Neural-network predictions for real and hypothetical materials (not simulated directly)

When Pd₇Sn₂In₃Ba (space group #4) is calculated with ML-r2SCAN+rVV10, the estimated energy gap is 0.00 eV.
When YTiMnCo (space group F-43m) is calculated with ML-DFT-r2SCAN, the estimated energy gap is 0.00 eV.
When Rh₃MnZr₄ (space group #229) is calculated with ML-DFT-r2SCAN, the estimated energy gap is 0.00 eV.
We ran ML-DFT-r2SCAN on Sc2ZnGa (space group Fm-3m) and found that its estimated energy gap is 0.00 eV.
We ran ML-DFT-r2SCAN on K8Rh3O8 (space group C2/m) and found that its estimated energy gap is 0.19 eV.
When Zr₄Ir₈La (space group #139) is calculated with ML-DFT-r2SCAN, the estimated energy gap is 0.00 eV.
When CdMgC₂N₄ (space group #122) is calculated with ML-r2SCAN+rVV10, the estimated energy gap is 3.42 eV.
When Na₂GePdF₆ (space group #12) is calculated with ML-DFT-r2SCAN, the estimated energy gap is 1.47 eV.
We ran ML-DFT-r2SCAN on Ca₂BC (space group #63) and found that its estimated energy gap is 0.00 eV.
When TlInFr₂Br₆ (space group #225) is calculated with ML-r2SCAN+rVV10, the estimated energy gap is 1.88 eV.
We ran ML-DFT-r2SCAN on Al₇Au₃Ho (space group #167) (remark: 4f levels left out) and found that its estimated energy gap is 0.00 eV.
We ran ML-r2SCANh on GaBi3V4O16 (space group P-1) and found that its estimated energy gap is 3.66 eV.
We ran ML-DFT-r2SCAN on GaCuY₂ (space group #11) and found that its estimated energy gap is 0.00 eV.
We ran ML-DFT-r2SCAN on Na₁₂Ti₄O₁₇ (space group #6) and found that its estimated energy gap is 2.85 eV.
We ran ML-DFT-r2SCAN on NiCoZr₄P₂ (space group #6) and found that its estimated energy gap is 0.00 eV.
We ran ML-r2SCAN+U on KPuO₅C (space group #194) and found that its estimated energy gap is 2.51 eV.
When MnAl12InAg2 (space group Cmm2) is calculated with ML-DFT-r2SCAN, the estimated energy gap is 0.00 eV.
When InSb₃ (space group #166) is calculated with ML-r2SCAN+rVV10, the estimated energy gap is 0.00 eV.
When CaB₄P₃ (space group #123) is calculated with ML-DFT-r2SCAN, the estimated energy gap is 0.00 eV.
When BiPd₅Mg₄ (space group #123) is calculated with ML-DFT-r2SCAN, the estimated energy gap is 0.00 eV.
When Bi₃B₅O₁₂ (space group #53) is calculated with ML-DFT-r2SCAN, the estimated energy gap is 3.81 eV.
When YIn₇O₁₂ (space group #24) is calculated with ML-DFT-r2SCAN, the estimated energy gap is 1.81 eV.
We ran ML-r2SCAN+rVV10 on Nb₇Si₆Se₁₀S₂ (space group #139) and found that its estimated energy gap is 0.00 eV.
When Ga₂Rb₆NHS₅ (space group #1) is calculated with ML-r2SCAN+rVV10, the estimated energy gap is 2.79 eV.